Machine-learning estimates, not calculations

* diamond cubic Si (Fd-3m), Ag on Si's site next to S on Si's site: surrogate hybrid DFT (HSE06) (remark: shallow levels aren't counted) double donor level (+/2+) above E_v 0.02 eV
* bixbyite indium oxide, diffusion of the Nb(In)-V(In) complex, charge state -1: ML-predicted hybrid DFT (HSE06) migration barrier 3.08 eV
* zinc blende Si₀.₅Ge₀.₅, In–Sr complex (In(Ge)–Sr(Ge)), ordered alloy: ML-estimated hybrid DFT (HSE06) (remark: shallow levels aren't counted) acceptor level (−/0) above E_v 0.39 eV
* cubic diamond (carbon), Al–Pt complex (Al(C)–Pt(C)): ML-hybrid DFT (HSE06) E_b for Al(C)⁰ + Pt(C)⁺ → (Al(C)-Pt(C))⁺ (energy cost of separating the pair) 3.64 eV
* sapphire (alumina), As–S complex (As(O)–S(O)): ML-estimated hybrid DFT (HSE06) (remark: shallow levels aren't counted) double donor level (+/2+) below E_c 6.02 eV
* rhombohedral lanthanum aluminate, Se–Li complex (Se(O)–Liᵢ): estimated hybrid DFT (HSE06) E_b for neutral pair from neutral constituents (energy cost of separating the pair) 0.2 eV
* beta-silicon nitride, Cd–H complex (Cd(Si)–Hᵢ): ML-estimated hybrid DFT (HSE06) (remark: shallow levels aren't counted) acceptor level (−/0) below E_c 4.87 eV
* tetragonal strontium titanate, Al–H complex (Al(Sr)–Hᵢ): estimated hybrid DFT (HSE06) E_b for Al(Sr)⁰ + Hᵢ⁺ → (Al(Sr)-Hᵢ)⁺ (energy cost of separating the pair) 0.33 eV